# Properties predicted by machine learning for known or invented materials (not calculations)

compound, symmetry, method, formation energy [eV per atom]
U3Ga21B2Mo6, Pm, ML-r2SCAN, -0.25
LiMg2InS4, Cmmm, ML-r2SCAN+rVV10, -1.39
Rh2Au3Zn4, P-3m1, ML-r2SCAN, -0.30
Ti4N3S, P2/m, ML-r2SCAN+rVV10, -1.87